Values estimated by a neural network for possibly hypothetical materials (not simulated directly):

In0.0625Ga0.9375As0.8125Sb0.1875/GaAs heterojunction on InP(001) by ML-HSE06 + SOC (remark: this method failed a lab check) -> hole barrier from the first layer into the second 0.09 eV
Ca3Ge2N2 (space group P21/m) by ML-r2SCAN meta-GGA -> resistivity at 300 K 30.7 μΩ cm
CaTa2F12 (space group P21) by ML-r2SCAN and r2SCAN+rVV10 -> electronic permittivity 2.11
Tm2PbTe (space group I41/amd) by ML-r2SCAN+rVV10 -> bulk modulus 63 GPa
Ge(001) contacted by TiNi3 by ML-r2SCAN meta-GGA -> interface energy 1.04 J/m²
Si3SbBr (space group P3m1) by ML-r2SCAN+rVV10 -> estimated band gap 0.87 eV
Ir2CoAg (space group P4/mmm) by ML-r2SCAN meta-GGA -> plasma frequency 5.82 eV
Mg3Pd4Ga (space group I4/mmm) by ML-r2SCAN meta-GGA -> estimated band gap 0.00 eV
V8Ru3Pd (space group P4/mmm) by ML-r2SCAN meta-GGA -> estimated band gap 0.00 eV
BaZnOS(010) covered by ferroelectric orthorhombic HfO2(110) by ML-r2SCAN+rVV10 (remark: this method failed a lab check) -> work of separation 0.94 J/m²
La6GaAl2 (space group Immm) by ML-r2SCAN meta-GGA -> formation energy -0.32 eV/atom
(100)-oriented SrAl2B2O7 surface (space group P42/mnm) by ML-r2SCAN meta-GGA -> ionization potential 6.57 eV